Machine-learning estimates, not calculations

At the ML-estimated r²SCAN+rVV10 level, Pm-3m NiAl(110) on Cmce LaOS(201) (remark: this method failed a lab check: work of separation) shows an interfacial work of separation of 1.47 J/m2. At the ML-estimated r²SCAN+rVV10 level, a film of Re(0001) on Co-terminated FeSi-type CoSi(111) (remark: this method has passed no lab check, and failed one on pairs that react) shows an interfacial work of separation of 4.2 J/m2. According to ML-estimated r²SCAN+rVV10, a Co2Si(001)/BiTaO4(010) junction (remark: this method failed a lab check: work of separation) has an interfacial work of separation of 0.74 J/m2. According to ML-estimated r²SCAN+rVV10, a NiSb2(101)/FeSi(110) junction (remark: this method failed a lab check: work of separation) has an interfacial work of separation of 2.12 J/m2. At the ML-estimated r²SCAN+rVV10 level, a Nb3Te4(10-10)/Os(0001) junction shows an interfacial work of separation of 2.25 J/m2. According to ML-estimated r²SCAN+rVV10, a Ta3B2(111)/HfN(100) junction has an interfacial work of separation of 2.9 J/m2. According to ML-estimated r²SCAN+rVV10, P63/mmc Cr2AlC(10-10) on Fm-3m LiCl(100) (remark: this method failed a lab check: work of separation) has an interfacial work of separation of 0.24 J/m2. At the ML-estimated r²SCAN+rVV10 level, a BaZrN2(001)/MgSiAs2(001) junction shows an interfacial work of separation of 1.45 J/m2. At the ML-estimated r²SCAN+rVV10 level, a BaSnO3(100)/cubic CuI(100) junction shows an interfacial work of separation of 0.84 J/m2. According to ML-estimated r²SCAN+rVV10, I-42d CuInS2(110) on Cmcm Sr2Ta2O7(010) has an interfacial work of separation of 0.81 J/m2. According to ML-estimated r²SCAN+rVV10, a NbSe2(0001)/SnSe(010) (Cmcm) junction (remark: this method failed a lab check: work of separation) has an interfacial work of separation of 0.5 J/m2. At the ML-estimated r²SCAN+rVV10 level, a Fe3Al2Si4(010)/VTc(110) junction shows an interfacial work of separation of 3.79 J/m2. At the ML-estimated r²SCAN+rVV10 level, a TaB(010)/Mo(110) junction shows an interfacial work of separation of 5.98 J/m2. According to ML-estimated r²SCAN+rVV10, a Ca2Ta2O7(110)/Sc2S3(001) junction has an interfacial work of separation of 0.8 J/m2. At the ML-estimated r²SCAN+rVV10 level, Cmcm ZrSi(111) on I4/mmm Ca4As2O(101) (remark: this method failed a lab check: work of separation) shows an interfacial work of separation of 1.23 J/m2. At the ML-estimated r²SCAN+rVV10 level, P63mc Ru7B3(0001) on Fm-3m Cs2TeCl6(111) (remark: this method failed a lab check: work of separation) shows an interfacial work of separation of 1.24 J/m2. At the ML-estimated r²SCAN+rVV10 level, a B6P(10-11)/RbF(100) junction shows an interfacial work of separation of 0.3 J/m2. According to ML-estimated r²SCAN+rVV10, a Mo(110)/SrPd2(100) junction has an interfacial work of separation of 3.04 J/m2. At the ML-estimated r²SCAN+rVV10 level, a RbI(110)/Cs2O(0001) junction shows an interfacial work of separation of 0.18 J/m2. According to ML-estimated r²SCAN+rVV10, a rhombohedral Al2O3(0001)/MnTe(0001) junction has an interfacial work of separation of 0.34 J/m2. At the ML-estimated r²SCAN+rVV10 level, a film of Re(0001) on ζ-Fe2N-type V2C(110) (remark: this method has passed no lab check, and failed one on pairs that react) shows an interfacial work of separation of 4.97 J/m2. According to ML-estimated r²SCAN+rVV10, a film of Cu3Au(111) on molybdenum disilicide-type MoSi2(001) (remark: this method has passed no lab check, and failed one on pairs that react) has an interfacial work of separation of 3.08 J/m2. At the ML-estimated r²SCAN+rVV10 level, Fd-3m PrPt2(111) on P4/nmm AgLaOS(001) (remark: this method failed a lab check: work of separation) shows an interfacial work of separation of 2.42 J/m2. At the ML-estimated r²SCAN+rVV10 level, a WSi2(101)/BaTe3(100) junction (remark: this method failed a lab check: work of separation) shows an interfacial work of separation of 1.16 J/m2.